Learned estimates of DFT results

a-Si0.71Mg0.29O1.29N0.28 by ML-DFT-r2SCAN (remark: a learned potential made the glass) → static dielectric constant 6.55
a-(TiO2)0.434(HfO2)0.343(Al2O3)0.143(SrO)0.08 by ML-DFT-r2SCAN (remark: a learned potential made the glass) → static dielectric constant 18.3
a-HfO2–TiO2–ZrO2–SiO2 (49 mol% HfO2, 20 mol% TiO2, 16 mol% ZrO2, 15 mol% SiO2) by ML-DFT-r2SCAN (remark: a learned potential made the glass) → static dielectric constant 17.9
a-(GeO2)0.622(TiO2)0.357(Nb2O5)0.02 by ML-DFT-r2SCAN (remark: a learned potential made the glass) → static dielectric constant 10.0
amorphous Sb54Sn46 oxide by ML-DFT-r2SCAN (remark: a learned potential made the glass) → static dielectric constant 14.6
amorphous Al53Si47 oxynitride with 83% N by ML-DFT-r2SCAN (remark: a learned potential made the glass) → static dielectric constant 9.5
a-(PbO)0.363(SiO2)0.308(TiO2)0.231(Nb2O5)0.099 by ML-DFT-r2SCAN (remark: a learned potential made the glass) → static dielectric constant 16.8
amorphous Si58K32N10 oxide by ML-DFT-r2SCAN (remark: a learned potential made the glass) → static dielectric constant 5.86
a-Si0.81Zr0.19O1.58N0.28 by ML-DFT-r2SCAN (remark: a learned potential made the glass) → static dielectric constant 6.34
a-(Al2O3)0.282(WO3)0.372(GeO2)0.346 by ML-DFT-r2SCAN (remark: a learned potential made the glass) → static dielectric constant 7.5
a-In15As40Se45 (at.%) by ML-DFT-r2SCAN (remark: a learned potential made the glass) → static dielectric constant 16.1
a-Ge32Si18Se50 (at.%) by ML-DFT-r2SCAN (remark: a learned potential made the glass) → static dielectric constant 13.3